Machine-learning estimates, not calculations

Task: estimate the ML-predicted HSE06 result for a nearest-neighbor Be_i–Ta_Hf pair in o-HfO2 (space group Pca2_1).
Answer: binding energy (positive if they attract) (Ta_Hf(-5) + Be_i(-2) → Ta_Hf–Be_i(-7)) -0.13 eV